ML estimates:

crystal	space group	case	functional	result
Ca5Ni17Ge8	No. 38	(1 1 0) face	ML-r²SCAN	work function 3.60 eV
Y2Au2Pb	P42/mnm	-	ML-r²SCAN	predicted band gap 0.00 eV